1. Mg-Pd-In compound Mg₄Pd₂In₅ (No. 10): ML-r2SCAN meta-GGA bulk modulus 59 GPa
2. Sc-Zr-W-Ni compound Sc₂ZrWNi₄ (No. 166): ML-r2SCAN meta-GGA bulk modulus 151 GPa